Estimates from a network trained on simulations for real and hypothetical materials (not simulated directly)

Task: estimate the ML-r2SCAN result for the plutonium protactinium bismuth oxide Pu3Pa3Bi2O15 (R-3m).
Answer: electron effective mass in the ab plane 4 m₀

Q: What does ML-r²SCAN+U give for the zinc manganese fluoride ZnMn2F6 (P42/mnm)?
A: The Poisson ratio is 0.36.

Task: estimate the ML-r²SCAN+rVV10 result for TaO2(100) grown on MoP2(111).
Answer: shortest film–substrate distance 1.8 Å

Q: What does ML-r²SCAN shifted to the HSE06 gap give for Cd4Ga9CuSO18 (P1)?
A: The refractive index at 589 nm is 2.0.

Q: What does ML-r2SCAN give for TiAl3Fe3Cu13 intermetallic (Pm-3m)?
A: The absorption cross section per unit volume of a small sphere in water from 700 to 1350 nm is 4.0 μm²/μm³.

Q: What does ML-r²SCAN+U shifted to the HSE06 gap give for BaInCrF6 (P3m1)?
A: The Abbe number V_d is 28.

Task: estimate the ML-r2SCAN result for the nickel germanide Ni2Ge (P-62m).
Answer: transport spin polarization P_t 27 %

Task: estimate the ML-r2SCAN result for BaCa3Ag2Sn8Pt6 (P1).
Answer: lowest principal unscreened plasma frequency 2.6 eV

Q: What does ML-r2SCAN give for Hf2ZrGa2 (P4/mbm)?
A: The Fermi-level density of states is 0.8 per eV per atom.

Q: What does ML-r²SCAN+rVV10 give for CsCeMgTe3 (P21/m)?
A: The estimated smallest direct gap including spin–orbit coupling (SOC) is 0.9 eV.

Q: What does ML-r²SCAN+rVV10 shifted to the HSE06 gap give for Ag2ThBr6 (R-3)?
A: The long-wavelength refractive-index anisotropy is 0.04.

Q: What does ML-r²SCAN+rVV10 shifted to the HSE06 gap give for Ra12Sr3Te10Se5 (P63mc)?
A: The maximum theoretical PV efficiency for a 0.5-micrometer-thick absorber (direct absorption only) is 7 %.

Q: What does ML-r²SCAN+rVV10 and r²SCAN give for the strontium tin telluride Sr2SnTe3 (Immm)?
A: The average energy of the polar longitudinal-optic modes is 13 meV.

Q: What does an ML model of an independent-particle absorption spectrum (r²SCAN+rVV10, shifted to HSE06's gap) give for the silver gallium selenide AgGaSe2 (I-42d)?
A: The refractive index at 589 nm is 3.0.

Q: What does ML-r²SCAN shifted to the HSE06 gap give for CsBaGdErAl3O9 (Cmm2)?
A: The static index of refraction (electronic only) is 1.7.

Task: estimate the ML-r²SCAN+rVV10 with HSE06 band edges result for the Mg3P2(100)/AgCuS(001) interface.
Answer: conduction-band offset (Mg3P2 minus AgCuS) 0.4 eV